CaMgGeAu$_{2}$ in Imm2, no. 44; ML-r²SCAN; ε$_{2}$^inter(1.25 eV) 14.9
Re(0001)/rutile-structured SnO$_{2}$(100); ML-r2SCAN+rVV10; interface spacing 1.33 angstrom
TlSb$_{3}$Se$_{6}$ in P2$_{1}$/m, no. 11; ML-r2SCAN and r2SCAN+rVV10; ionic dielectric constant 46
ZnCa$_{2}$Sr in P4mm, no. 99; ML-r²SCAN; A$_{U}$ 0.31
CdTeS in F-43m; ML-r²SCAN; estimated dE_g^dir/d ln V -0.94 eV
CuY$_{2}$Ge in Amm2, no. 38; ML-r²SCAN; ε$_{2}$^inter(0.75 eV) 26.9
Se$_{3}$AuAl$_{2}$ in P4/mmm, no. 123; ML-r²SCAN; cohesive energy 3.68 eV per atom
Au$_{8}$Fe$_{6}$ZnLa$_{3}$Ca$_{3}$ in Cm, no. 8; ML-r²SCAN; ε$_{2}$^inter(2 eV) 16.4